Calculated results with some random noise added

Formula, Symmetry, System, Method, Remark, Result
4H-SiC, -, (v_Si + B_Si) complex, approximate hybrid DFT (HSE06), B_Si–v_Si can rearrange into a lower defect; v_Si can rearrange into a lower defect, binding energy (positive if they attract) (B_Si(-1) + v_Si(-2) → B_Si–v_Si(-3)) -0.3 eV
HfO2, No. 29, (Ti_Hf + Sr_Hf) complex, approximate hybrid DFT (HSE06), -, binding energy (positive if they attract) (Sr_Hf(-2) + Ti_Hf(-2) → Sr_Hf–Ti_Hf(-4)) -0.35 eV
beta-Ga2O3, No. 12, (Zr_Ga + Li_Ga) complex, approximate hybrid DFT (HSE06), -, binding energy (positive if they attract) (between neutral defects) 3.59 eV